Estimates for ideal, clean interfaces

ML-r2SCAN+rVV10 predicts that Pd4Se (100) [P-421c] on an YRh2 (110) [Fd-3m] substrate has a W_sep of 3.78 J m-2.
ML-r2SCAN+rVV10 predicts that P6/mmm AlB2(0001) on P4/mbm RbAlF4(100) (remark: this method failed a lab check: work of separation) has a W_sep of 0.46 J m-2.